Machine-learning estimates, not calculations

surrogate HSE06 run on wurtzite BeO, complex formed by copper on the beryllium site and an oxygen monovacancy (remark: shallow levels aren't counted) finished: (0/−) acceptor level below the conduction band = 4.61 eV
ML-HSE06 run on monoclinic ZrO2 (P21/c), Ga on O's site next to Ge on Zr's site (remark: shallow levels aren't counted) finished: (3+/+) transition level below the conduction band = 2.53 eV
ML-predicted HSE06 run on wurtzite AlN (P63mc), La on Al's site next to Mn on Al's site (remark: shallow levels aren't counted) finished: (0/−) acceptor level below the conduction band = 3.05 eV
ML-predicted HSE06 run on monoclinic HfO2 (P21/c), Br on O's site next to Sn on Hf's site (remark: shallow levels aren't counted) finished: (3+/+) transition level below the conduction band = 5.01 eV
estimated HSE06 run on Si, complex formed by a copper interstitial defect and a manganese interstitial defect (remark: shallow levels aren't counted) finished: (2+/+) double donor level below the conduction band = 0.62 eV
ML-estimated HSE06 run on α-quartz SiO2 (P3221), vacancy of Si next to interstitial H (remark: shallow levels aren't counted) finished: (+/0) donor level below the conduction band = 5.58 eV
estimated HSE06 run on GaN, complex formed by sulfur on the nitrogen site and a nitrogen monovacancy (remark: shallow levels aren't counted) finished: (2+/+) double donor level below the conduction band = 0.77 eV
ML-HSE06 run on monoclinic ordered Hf0.5Zr0.5O2 (Pc, monoclinic), complex formed by a hafnium monovacancy and a cobalt interstitial defect, ordered arrangement of the alloy atoms (remark: shallow levels aren't counted) finished: (+/0) donor level below the conduction band = 4.04 eV
estimated HSE06 run on 4H-CSi, complex formed by magnesium on the silicon site and yttrium on the silicon site (remark: shallow levels aren't counted) finished: (2−/3−) triple acceptor level below the conduction band = 1.19 eV
ML-estimated HSE06 run on zinc-blende SiGe (F-43m), Pd on Si's site next to Pt on Si's site, an ordered alloy (remark: shallow levels aren't counted) finished: (+/0) donor level below the conduction band = 0.98 eV